Estimates from a network trained on simulations for possibly hypothetical materials.

Calculations on Rb2LaUTe4 (P42/m) with ML-hybrid DFT (HSE06) yield an estimated band-gap energy of 1.27 eV.

With ML-hybrid DFT (HSE06), we obtain for Mn10Fe15Te8S12 (I4/m, tetragonal) an estimated band-gap energy of 0.74 eV.

With ML-hybrid DFT (HSE06), we obtain for MgTi6N4 (Cmcm, orthorhombic) an estimated band-gap energy of 0.00 eV.

With ML-hybrid DFT (HSE06), we obtain for C7H7CaNO6 (C2/c, monoclinic) an estimated band-gap energy of 5.03 eV.

With ML-hybrid DFT (HSE06), we obtain for C2P4O6F4 (P2_1/c, monoclinic) an estimated band-gap energy of 7.49 eV.

With ML-hybrid DFT (HSE06), we obtain for KLi3ThO4 (P-1, triclinic) an estimated band-gap energy of 5.52 eV.

Calculations on Sr4P2Te (Fd-3m) with ML-hybrid DFT (HSE06) yield an estimated band-gap energy of 2.05 eV.

With ML-hybrid DFT (HSE06), we obtain for Si4TeSe3 (Pmn2_1, orthorhombic) an estimated band-gap energy of 0.28 eV.